# Surrogate-model predictions for known or invented materials

ML-r2SCAN run on Nb3Sb (Cmc2_1, No. 36) finished: C13 = 119 GPa
ML-r2SCAN run on Ga4AuPt3Sr2 (P-4m2, No. 115) finished: C13 = 95 GPa
ML-r2SCAN run on Ti7Sc14Mg7Sm2O46 (I4, No. 79) finished: C13 = 111 GPa
ML-r²SCAN+U run on URb2OCl5 (I4mm, No. 107) finished: C13 = 10 GPa
ML-r2SCAN run on La2Co2GaC (Immm) finished: C13 = 60 GPa
ML-r2SCAN run on Rh5W3 (Cmmm, No. 65) finished: C13 = 223 GPa
ML-r2SCAN run on MgAs3 (Pmmn, No. 59) finished: C13 = 34 GPa
ML-r2SCAN run on V2RuSi (Ama2) finished: C13 = 152 GPa
ML-r2SCAN run on NiGe4Zn5 (P4/mmm, No. 123) finished: C13 = 67 GPa
ML-r2SCAN run on Y4CuAl3 (P4/mmm) finished: C13 = 57 GPa
ML-r2SCAN run on Ir6TiS5 (Immm, No. 71) finished: C13 = 137 GPa
ML-r²SCAN+U run on CrBa2SbO6 (P-4b2, No. 117) finished: C13 = 89 GPa